These calculated values have been blurred a little, so none is exact.

In the approximate r2SCAN+rVV10 with HSE06 band edges description of PtTeSe on InSe, the electron barrier from the lower sheet into the upper is about -0.2 eV.
[approximate r2SCAN+rVV10 with HSE06 band edges] The electron barrier from the lower sheet into the upper for TiNBr on ZnPS3 is about -2.17 eV.
In approximate r2SCAN+rVV10 with HSE06 band edges, the electron barrier from the lower sheet into the upper associated with LaOI on GaSe is about 1.16 eV.
With approximate r2SCAN+rVV10 with HSE06 band edges, the electron barrier from the lower sheet into the upper for the zirconium trisulfide/hafnium nitride bromide vdW heterojunction is -0.6 eV.
